Estimated by a model fitted to DFT

[estimated r2SCAN+rVV10] orthorhombic antiperovskite Ba3GeO(010) with a tetragonal WO3(001) overlayer: work of separation per unit area = 1.74 J/m²
[estimated r2SCAN+rVV10] cubic Li2Se(110) with a cubic AlSb(100) overlayer: work of separation per unit area = 0.59 J/m²